formula, symmetry, case, method, remark, result
AgMg₂AlTe₄, "I4̄2m, tetragonal", -, "ML-r²SCAN, quasi-harmonic to first order", -, average linear CTE at 300 K (r2SCAN) 6.4 ppm/K
amorphous Mg-Si-Y-O (cation ratio Mg:Si:Y = 64:23:13), -, -, ML-r²SCAN, a learned potential made the glass, predicted band gap including tail states 4.02 eV
SrFe₄O₇, "C2/c, monoclinic", -, ML-r²SCAN+U, -, effective hole mass 3.05 m0
C15H18Cl2O, C2, -, ML-r²SCAN+rVV10, -, effective hole mass 10.7 m0
Ga, I41/amd, dilute Sb solute, ML-r²SCAN, -, solution energy relative to the elemental solute 0.73 eV
Ta3Si4, I4/mmm, -, ML-r²SCAN, -, shear modulus 134 GPa
Sr₄PtTi₃O₁₂, "I4mm, tetragonal", -, ML-HSE, -, ε_inf 5.17
"cubic RbI(100) with a trigonal Sc₂C(0001) overlayer, fit 3", -, -, ML-r²SCAN+rVV10, this method failed a lab check, ideal work of separation (W_sep) 0.42 J m-2
Li₂CoON, "Pmmn, orthorhombic", -, ML-r²SCAN, -, predicted bandgap 0.31 eV
CuInTe2, I-42d, interstitial Cu, ML-r²SCAN+rVV10 with HSE06 band edges, further charges may be stable, (0/-) defect level above the top of the valence band 1.11 eV
GaAs₀.₅P₀.₅/Si₀.₆₈₇₅Ge₀.₃₁₂₅ heterostructure on a (110) Ge substrate, -, -, ML-HSE06 with spin–orbit coupling, this method failed a lab check, conduction-band offset (Si₀.₆₈₇₅Ge₀.₃₁₂₅ minus GaAs₀.₅P₀.₅) -0.42 eV
Au/AlP(110) contact, -, -, ML-r²SCAN, -, interfacial energy 0.66 J m-2
Fe(110) on CaO(110), -, -, ML-r²SCAN+rVV10 with HSE06 band edges, -, Schottky barrier Φn 1.79 eV
CaAl₂GeO₆, "Aem2, orthorhombic", -, ML-r²SCAN, -, E_form -2.90 eV atom⁻¹
Pt2AgZr, P4/mmm, -, ML-r²SCAN, -, bulk elastic modulus 183 GPa
Ba₄Hf₃TiO₁₂, "I4mm, tetragonal", "v_Hf⁰ center, Hf-rich", ML-r²SCAN, -, defect formation enthalpy ΔHf 15.79 eV
CaLa₅Zn₄, "P4/mmm, tetragonal", -, ML-r²SCAN, -, Drude plasma energy ħΩ_p 2.72 eV
NiGe₂O₅(201̄), "Pm, monoclinic", from the bulk band edges, ML-r²SCAN, -, ionization potential (IP) 7.16 eV
Mg₃Al₃SnSb₃Te₄(010), "Pc, monoclinic", -, ML-r²SCAN, -, ionization potential (IP) 5.12 eV
MgZnTeSe, "R3m, rhombohedral", Li_Mg center, ML-HSE, further charges may be stable, (0/-) defect level above the top of the valence band 0.13 eV
Sr₃LaInS₆, "R3̄c, rhombohedral", at 300 K, ML-r²SCAN+rVV10, -, κL (isotopically pure) 1.55 W m-1 K-1
Ge/In0.3125Al0.6875P on GaP(110), -, -, ML-HSE06 with spin–orbit coupling, this method failed a lab check, conduction-band offset (In₀.₃₁₂₅Al₀.₆₈₇₅P minus Ge) -0.11 eV
amorphous Al74Ta26 oxide, -, -, ML-r²SCAN, a learned potential made the glass, formation energy per atom -3.06 eV atom⁻¹
MnO₀.₇₃N₀.₁₈/Si, -, -, ML-r²SCAN with hybrid band edges, a learned potential made the glass; this method failed a lab check, conduction band offset (Mn₁O₀.₇₃N₀.₁₈ relative to Si) 0.45 eV
β-In₀.₂₅Ga₁.₇₅O₃/β-In₀.₅Ga₁.₅O₃ heterostructure on a (001) β-Al₁.₅In₀.₅O₃ substrate, -, -, an ML model of a dielectric-dependent hybrid with spin–orbit coupling, this method failed a lab check, valence-band offset (β-In₀.₂₅Ga₁.₇₅O₃ minus β-In₀.₅Ga₁.₅O₃) -0.13 eV
SiMnMg₂, "P4mm, tetragonal", -, ML-r²SCAN, -, shear modulus 44.8 GPa
Ti₅Ir₆Cu, "Pbcm, orthorhombic", -, ML-GGA-PBEsol, -, bulk elastic modulus 252 GPa
Sc₃CrC₃, "R3̄m, rhombohedral", -, ML-r²SCAN, -, E_form -0.49 eV atom⁻¹
Ra8Ce4GePt3O24, P-3m1, -, ML-HSE, -, ε_inf 4.86
SrBiAgSe₂S, "Cmcm, orthorhombic", "v_Bi center, in the growth that favours it most", ML-r²SCAN+rVV10 with HSE06 band edges, further charges may be stable, energy of defect formation with the Fermi level at the gap centre 1.20 eV
Ba₂InGaO₅, "Imma, orthorhombic", Sb_In center, ML-r²SCAN with HSE06 band edges, further charges may be stable, (+/0) defect level above the top of the valence band 2.55 eV
Sr2Ag3In4Sn, P-4m2, (112) surface, ML-r²SCAN, -, r²SCAN ΔE_ads(H) -0.12 eV